ML-r2SCAN+D3 gives a-Si16Sb57Te27 (remark: a learned potential made the glass) a formation energy of 0.1 eV/atom. ML-r2SCAN+D3 gives a-Ga30Si11Sb25Te34 (remark: a learned potential made the glass) a formation energy of -0.1 eV/atom. ML-r2SCAN+D3 predicts that amorphous Sb48As52 (remark: a learned potential made the glass) has a formation energy of 0.0 eV/atom. ML-r2SCAN+D3 predicts that a-Ga8Si81Se11 (remark: a learned potential made the glass) has a formation energy of -0.4 eV/atom.